Within ML-r2SCAN+rVV10 with HSE06 band edges, the HfSi (001) [Pnma]/MgTi$_2$O$_5$ (001) [Cmcm] contact (remark: this method failed a lab check) is found to have a Schottky barrier height for electrons of 0.59 eV.
the YGa$_2$ (10-11) [P6/mmm]/ZnSnAs$_2$ (101) [I-42d] contact was studied in ML-r2SCAN+rVV10 with HSE06 band edges (remark: this method failed a lab check), where its Schottky barrier height for electrons equals 0.23 eV.
Within ML-r2SCAN+rVV10 with HSE06 band edges, the VRh$_3$ (110) [Pm-3m]/InP (110) [F-43m] contact (remark: this method failed a lab check) is found to have a Schottky barrier height for electrons of 0.51 eV.
a tetragonal TiAl₃(001)/rhombohedral RbLaS₂(101̄4) stack, fit 2 was studied in ML-r2SCAN+rVV10 with HSE06 band edges (remark: this method failed a lab check), where its Schottky barrier height for electrons equals 0.61 eV.
the Co$_2$FeAl (111) [Fm-3m]/AgCoO$_2$ (0001) [P6$_3$/mmc] contact was studied in ML-r2SCAN+rVV10 with HSE06 band edges (remark: this method failed a lab check), where its Schottky barrier height for electrons equals 1.27 eV.
Fm-3m NbN(100) on R-3m YOF(0001) was studied in ML-r2SCAN+rVV10 with HSE06 band edges (remark: this method failed a lab check), where its Schottky barrier height for electrons equals 1.61 eV.
Within ML-r2SCAN+rVV10 with HSE06 band edges, the Fe$_4$N (110) [Pm-3m]/ZrO$_2$ (001) [P4$_2$/nmc] contact (remark: this method failed a lab check) is found to have a Schottky barrier height for electrons of 1.26 eV.
Within ML-r2SCAN+rVV10 with HSE06 band edges, the Al (110) [Fm-3m]/GeO$_2$ (10-11) [P3$_1$21] contact (remark: this method failed a lab check) is found to have a Schottky barrier height for electrons of 0.32 eV.
the TaN (10-10) [P-6m2]/GaO$_2$H (100) [Pnma] contact was studied in ML-r2SCAN+rVV10 with HSE06 band edges (remark: this method failed a lab check), where its Schottky barrier height for electrons equals 1.98 eV.
Within ML-r2SCAN+rVV10 with HSE06 band edges, P6222 NbSi2(10-10) on P63/mmc LaSeF(0001) (remark: this method failed a lab check) is found to have a Schottky barrier height for electrons of 0.03 eV.
Pmmn CuTe(001) on C2/m Al2O3(100) was studied in ML-r2SCAN+rVV10 with HSE06 band edges (remark: this method failed a lab check), where its Schottky barrier height for electrons equals 3.41 eV.
Pnma IrGe(001) on P42/mnm GeO2(110) was studied in ML-r2SCAN+rVV10 with HSE06 band edges (remark: this method failed a lab check), where its Schottky barrier height for electrons equals 0.50 eV.
the HfTe$_2$ (0001) [P-3m1]/SiO$_2$ (101) [P4$_1$2$_1$2] contact was studied in ML-r2SCAN+rVV10 with HSE06 band edges (remark: this method failed a lab check), where its Schottky barrier height for electrons equals 2.91 eV.
the Tl (0001) [P6$_3$/mmc]/BeS (110) [F-43m] contact was studied in ML-r2SCAN+rVV10 with HSE06 band edges (remark: this method failed a lab check), where its Schottky barrier height for electrons equals 1.07 eV.
the Pt (111) [Fm-3m]/RbErS$_2$ (0001) [R-3m] contact was studied in ML-r2SCAN+rVV10 with HSE06 band edges (remark: this method failed a lab check; 4f levels left out), where its Schottky barrier height for electrons equals 2.97 eV.
the Pd (110) [Fm-3m]/AlN (10-10) [P6$_3$mc] contact was studied in ML-r2SCAN+rVV10 with HSE06 band edges (remark: this method failed a lab check), where its Schottky barrier height for electrons equals 3.51 eV.